Machine-learning estimates, not calculations

{"compound": "RuS2(100)/Bi2GeO5(100) stack", "method": "ML-estimated r2SCAN+rVV10", "W_sep [J/m^2]": 1.43}
{"compound": "La2Hf2O7(110)/Cu2HgGeS4(110) stack", "method": "ML-estimated r2SCAN+rVV10", "W_sep [J/m^2]": 0.67}
{"compound": "Fd-3m SrPd2(100) on Cmcm KCuO2(010)", "method": "ML-estimated r2SCAN+rVV10", "remark": "this method failed a lab check: work of separation", "W_sep [J/m^2]": 1.34}
{"compound": "Au(111)/TaNi3(010) stack", "method": "ML-estimated r2SCAN+rVV10", "W_sep [J/m^2]": 3.46}
{"compound": "In(001)/WSi2(110) stack", "method": "ML-estimated r2SCAN+rVV10", "W_sep [J/m^2]": 1.78}
{"compound": "Ba3SnO(110)/K2SO4(001) stack", "method": "ML-estimated r2SCAN+rVV10", "remark": "this method failed a lab check: work of separation", "W_sep [J/m^2]": 0.88}
{"compound": "Pnma TiB(101) on C2/m AlNbO4(001)", "method": "ML-estimated r2SCAN+rVV10", "remark": "this method failed a lab check: work of separation", "W_sep [J/m^2]": 2.05}
{"compound": "Pm-3m BaMoO3(111) on P6/mmm BaAg5(0001)", "method": "ML-estimated r2SCAN+rVV10", "W_sep [J/m^2]": 1.93}
{"compound": "Ta(110)/Ba4Sb2O(001) stack", "method": "ML-estimated r2SCAN+rVV10", "remark": "this method failed a lab check: work of separation", "W_sep [J/m^2]": 1.35}
{"compound": "Sr4As2O(001)/BaBr2(100) stack", "method": "ML-estimated r2SCAN+rVV10", "W_sep [J/m^2]": 0.46}
{"compound": "YBO3(100)/Sc4C3(110) stack", "method": "ML-estimated r2SCAN+rVV10", "W_sep [J/m^2]": 2.18}
{"compound": "LaCu2(10-10)/NaYS2(0001) stack", "method": "ML-estimated r2SCAN+rVV10", "remark": "this method failed a lab check: work of separation", "W_sep [J/m^2]": 0.92}
{"compound": "Cu(001) on a ruthenium diboride-type OsB2(110) substrate", "method": "ML-estimated r2SCAN+rVV10", "remark": "this method has passed no lab check, and failed one on pairs that react", "W_sep [J/m^2]": 3.45}
{"compound": "Mo2C(111)/Mg(10-10) stack", "method": "ML-estimated r2SCAN+rVV10", "W_sep [J/m^2]": 2.66}
{"compound": "Ta(110) on a MnP-type NiGe(210) substrate", "method": "ML-estimated r2SCAN+rVV10", "remark": "this method has passed no lab check, and failed one on pairs that react", "W_sep [J/m^2]": 3.56}
{"compound": "Hf(10-10)/CdP2(110) stack", "method": "ML-estimated r2SCAN+rVV10", "remark": "this method failed a lab check: work of separation", "W_sep [J/m^2]": 2.46}
{"compound": "Nb3Sn(100)/NdSe(100) stack", "method": "ML-estimated r2SCAN+rVV10", "W_sep [J/m^2]": 1.82}
{"compound": "ScAl3(110)/TiTc(100) stack", "method": "ML-estimated r2SCAN+rVV10", "W_sep [J/m^2]": 4.24}
{"compound": "I-4 Cu2ZnSnS4(001) on F-43m BeSe(100)", "method": "ML-estimated r2SCAN+rVV10", "W_sep [J/m^2]": 1.83}
{"compound": "TiRu(110)/Li(100) stack", "method": "ML-estimated r2SCAN+rVV10", "W_sep [J/m^2]": 2.17}
{"compound": "NdZn(110)/Sc2S3(001) stack", "method": "ML-estimated r2SCAN+rVV10", "remark": "this method failed a lab check: work of separation", "W_sep [J/m^2]": 1.62}
{"compound": "CaAg(010)/MgF2(100) stack", "method": "ML-estimated r2SCAN+rVV10", "remark": "this method failed a lab check: work of separation", "W_sep [J/m^2]": 0.72}
{"compound": "Cu(100)/Cu2CdGeTe4(001) stack", "method": "ML-estimated r2SCAN+rVV10", "remark": "this method failed a lab check: work of separation", "W_sep [J/m^2]": 1.55}
{"compound": "Ti2N(210)/CaCrO4(101) stack", "method": "ML-estimated r2SCAN+rVV10", "remark": "this method failed a lab check: work of separation", "W_sep [J/m^2]": 3.48}
{"compound": "SrMg2Sb2(0001)/SrZn2As2(0001) stack", "method": "ML-estimated r2SCAN+rVV10", "W_sep [J/m^2]": 0.89}
{"compound": "P42/mnm RuO2(101) on I4/mcm Hf2Ge(112)", "method": "ML-estimated r2SCAN+rVV10", "W_sep [J/m^2]": 5.07}
{"compound": "Sc(0001) on PdCoO2(01−12) (delafossite structure)", "method": "ML-estimated r2SCAN+rVV10", "remark": "this method has passed no lab check, and failed one on pairs that react", "W_sep [J/m^2]": 4.17}
{"compound": "AlP(100)/BaO2(001) stack", "method": "ML-estimated r2SCAN+rVV10", "W_sep [J/m^2]": 1.34}
{"compound": "Ba(110) on an In2O3(0001) (corundum type) substrate", "method": "ML-estimated r2SCAN+rVV10", "remark": "this method failed a lab check: a work of adhesion's change between two substrates", "W_sep [J/m^2]": 2.46}
{"compound": "R-3m RbTbS2(10-14) on Fd-3m MgRh2O4(110)", "method": "ML-estimated r2SCAN+rVV10", "W_sep [J/m^2]": 1.64}
{"compound": "Cmcm ScGe(111) on P42/mnm IrO2(100)", "method": "ML-estimated r2SCAN+rVV10", "W_sep [J/m^2]": 4.57}
{"compound": "MgBr2(0001)/YI3(0001) stack", "method": "ML-estimated r2SCAN+rVV10", "W_sep [J/m^2]": 0.17}